SrZrSO6 (P312, trigonal) by ML-r2SCAN+U => stiffness coefficient c11 225 GPa
PtGa3 (Pm-3m, cubic) by ML-r²SCAN => cohesive energy 3.91 eV/atom
Ca8Re7Tc (Immm) by ML-r²SCAN => absorptance averaged over the solar spectrum in the opaque limit 48.1 %
Sr2ZrCu5Pt2Rh2 (I-4) by ML-r²SCAN => stiffness coefficient c44 44.7 GPa
C5H6Cl2CuBr2N2 (P-1) by ML-r2SCAN+rVV10 shifted to the HSE06 gap => Abbe number Vd 14.6
Mg2AgAl (Amm2, orthorhombic) by ML-r²SCAN => K/μ 2.19
Y2ScCu3Ga4 (P-4m2) by ML-r²SCAN => minimum plasma frequency 2.69 eV
Sc4CoPt (C2/c) by ML-r²SCAN => E-modulus 58 GPa